tetragonal AuLaB12 (P4/mmm) by ML-DFT-r2SCAN -> ε_1 at 633 nm 6.9
orthorhombic Ge2Co3Al9 (Cmcm) by ML-DFT-r2SCAN -> unscreened plasma energy of the conduction electrons 2.70 eV